Crystal & Symmetry & System & Method & Remark & Result \\
\hline
monocalcium silicate & P2₁/c, No. 14 & H interstitial & an ML model of the study of a defect (r2SCAN, against HSE06's band edges) & further charges may be stable & defect formation enthalpy at mid-gap EF under the growth conditions most favourable to the defect 1.1 eV \\
magnesium pyrovanadate & C2/m, No. 12 & native O interstitial, at the allowed chemical potentials that minimize its formation energy & ML-r2SCAN with HSE06 band edges & further charges may be stable & defect formation energy E^f for a mid-gap Fermi level 2.3 eV \\
strontium sulphate & Pnma, No. 62 & F atom occupying an O lattice site, at the allowed chemical potentials that minimize its formation energy & ML-r2SCAN with HSE06 band edges & further charges may be stable & defect formation energy E^f for a mid-gap Fermi level 1.0 eV \\
Ac₂SiO₅ & P2₁/c, No. 14 & vacancy on the O sublattice, at the allowed chemical potentials that minimize its formation energy & ML-r2SCAN with HSE06 band edges & further charges may be stable & defect formation energy E^f for a mid-gap Fermi level -0.1 eV \\
LiCuI2 & I-42d & Si on I's site & an ML model of the study of a defect (r2SCAN, against HSE06's band edges) & further charges may be stable & defect formation enthalpy at mid-gap EF under the growth conditions most favourable to the defect 2.4 eV \\
lanthanum gallium garnet & Ia-3d, No. 230 & Pd atom occupying a Ga lattice site & an ML model of the study of a defect (r2SCAN, against HSE06's band edges) & further charges may be stable & defect formation enthalpy at mid-gap EF under the growth conditions most favourable to the defect 0.7 eV \\
Ta₂MoO₈ & P1, No. 1 & Ta on the Mo site, at the allowed chemical potentials that minimize its formation energy & ML-r2SCAN with HSE06 band edges & further charges may be stable & defect formation energy E^f for a mid-gap Fermi level 1.2 eV \\
BaSe & Fm-3m & Br on Se's site, in the growth that favours it most & ML-r2SCAN+rVV10 with HSE06 band edges & further charges may be stable & defect formation energy E^f for a mid-gap Fermi level -1.3 eV \\
B₅Sb₄P & R3m, No. 160 & Ag interstitial & an ML model of the study of a defect (r2SCAN, against HSE06's band edges) & further charges may be stable & defect formation enthalpy at mid-gap EF under the growth conditions most favourable to the defect 3.2 eV \\
Sb2S3 & P-1 & interstitial H, in the growth that favours it most & ML-r2SCAN+rVV10 with HSE06 band edges & further charges may be stable & defect formation energy E^f for a mid-gap Fermi level 1.1 eV \\
Al5C3N & P63/mmc & Mg on Al's site, in the growth that favours it most & ML-r2SCAN with HSE06 band edges & further charges may be stable & defect formation energy E^f for a mid-gap Fermi level 0.4 eV \\
CaSe & Fm-3m & Na on Ca's site, in the growth that favours it most & ML-r2SCAN+rVV10 with HSE06 band edges & further charges may be stable & defect formation energy E^f for a mid-gap Fermi level -0.4 eV \\